ML-r²SCAN gives Zr2Sc6MnGa13Ge (space group Pmma) a wavelength of the reflectance dip of 526 nm.

ML-r²SCAN+rVV10 predicts that Cs<sub>2</sub>Se (cesium selenide) (space group Fm-3m) (temperature: 300 K) has a percentage contribution of four-phonon processes to the scattering of heat-carrying phonons of 18.2.

ML-r²SCAN predicts that ScAu<sub>3</sub> intermetallic (space group I4/mmm) has a product of resistivity and electron mean free path along the most favourable axis of 12.1 ×10⁻¹⁶ Ω m².

ML-r²SCAN+rVV10 predicts that the cadmium titanium telluride CdTi<sub>2</sub>Te<sub>4</sub> (space group Fd-3m) (remark: probably metallic, and in good metals electrons carry most of the heat) has a minimum lattice thermal conductivity of 0.422 W/m-K.